Estimated by a model fitted to DFT

monoclinic HfO2 (P21/c), Nb-on-Hf substitution adjacent to B at a site normally held by Hf by surrogate HSE06 (remark: shallow levels aren't counted) -> ε(+1/0) above the valence band maximum 0.76 eV
4H-SiC (P63mc), Mg on C's site next to interstitial N by ML-estimated HSE06 (remark: shallow levels aren't counted) -> +2/+1 level relative to the VBM 0.61 eV
alpha-Al2O3 (R-3c), As replacing an O atom paired with substitutional Ga on the Al sublattice by ML-predicted HSE06 (remark: shallow levels aren't counted) -> transition level above valence band (+4/+3) 0.61 eV